Values estimated by a neural network for possibly hypothetical materials (not first-principles results).

With ML-DFT-HSE06, we obtain for KScTaGaB₂O₉ in P1̄, no. 2 a below-bandgap Fresnel reflectance of 0.076.